Machine-learning estimates, not calculations

| formula | symmetry | case | method | result |
|---|---|---|---|---|
| zinc-blende InP | - | Ta-K pair (Ta_In–K_i) | ML-HSE06 hybrid DFT | association energy (Fermi level at the conduction band minimum, positive = bound) 0.18 eV |
| monoclinic HfO2 | P21/c, monoclinic | N-Te pair (NO–TeO) | surrogate HSE06 hybrid DFT | association energy (N_O[+3] + Te_O[+2] -> (N_O-Te_O)[+5], positive = bound) 1.75 eV |
| c-Si | - | Bi-K pair (Bi_Si–K_i) | ML-predicted HSE06 hybrid DFT | association energy (Bi_Si[0] + K_i[+1] + e⁻ -> (Bi_Si-K_i)[0], positive = bound) 0.11 eV |
| alpha-Al2O3 | R-3c | As on O's site next to C on Al's site | ML-predicted HSE06 hybrid DFT | association energy (As_O[−1] + C_Al[−1] -> (As_O-C_Al)[−2], positive = bound) 2.72 eV |
| ZnGaInO4 | P2/m, monoclinic | Se-Ti pair (SeO–TiIn), chemically ordered alloy | estimated HSE06 hybrid DFT | association energy (Fermi level at the valence band maximum, positive = bound) -0.9 eV |
| 4H-SiC | P63mc | Al on Si's site next to interstitial Na | ML-predicted HSE06 hybrid DFT | association energy (neutral defects, positive = bound) 3.61 eV |
| rhombohedral perovskite AlLaO3 | - | Hf-S pair (HfAl–SO) | ML-predicted HSE06 hybrid DFT | association energy (Hf_Al[+1] + S_O[0] -> (Hf_Al-S_O)[+1], positive = bound) -0.01 eV |
| diamond-cubic Ge | Fd-3m | S on Ge's site next to interstitial Na | estimated HSE06 hybrid DFT | association energy (S_Ge[0] + Na_i[+1] -> (S_Ge-Na_i)[+1], positive = bound) 0.63 eV |
| wurtzite GaN | P63mc, hexagonal | Be-Cr pair (Be_Ga–Cr_i) | estimated HSE06 hybrid DFT | association energy (Be_Ga[−1] + Cr_i[+3] -> (Be_Ga-Cr_i)[+2], positive = bound) 2.66 eV |
| β-Ga2O3 | C2/m | B on Ga's site next to N on O's site | ML-predicted HSE06 hybrid DFT | association energy (Fermi level in the middle of the gap, positive = bound) 0.2 eV |
| wurtzite BeO | P63mc, hexagonal | Fe-Sr pair (FeBe–SrBe) | ML-predicted HSE06 hybrid DFT | association energy (Fe_Be[−2] + Sr_Be[0] -> (Fe_Be-Sr_Be)[−2], positive = bound) 0.6 eV |
| C | Fd-3m | O on C's site next to interstitial C | ML-predicted HSE06 hybrid DFT | association energy (O_C[−1] + C_i[0] -> (O_C-C_i)[−1], positive = bound) 5.74 eV |